Estimates for ideal, clean interfaces

ML-r2SCAN+rVV10 gives MoO2 (001) (P42/mnm) on a RbF (100) (Fm-3m) substrate (remark: this method failed a lab check: work of separation) a work of separation (WoS) of 0.68 J/m^2.
ML-r2SCAN+rVV10 gives Pd2B (010) (Pnnm) on a MnPt (110) (P4/mmm) substrate a work of separation (WoS) of 3.03 J/m^2.
ML-r2SCAN+rVV10 predicts that WB2 (0001) (P63/mmc) on an AlSb (111)A (F-43m) substrate (remark: this method failed a lab check: work of separation) has a work of separation (WoS) of 2.85 J/m^2.
ML-r2SCAN+rVV10 predicts that ScPd3 (111) (Pm-3m) on a SiO2 (101) (I-42d) substrate (remark: this method failed a lab check: work of separation) has a work of separation (WoS) of 2.35 J/m^2.